| compound | space group | method | result |
|---|---|---|---|
| orthorhombic AgAlBaTe$_{3}$ | C222$_{1}$ | ML-HSE06 | predicted minimum vertical gap between the valence and conduction bands 1.9 eV |
| orthorhombic Ce$_{2}$LuO$_{8}$U | Pmmm | ML-r2SCAN+U shifted to the HSE06 gap | RI (long-wavelength limit) 2.4 |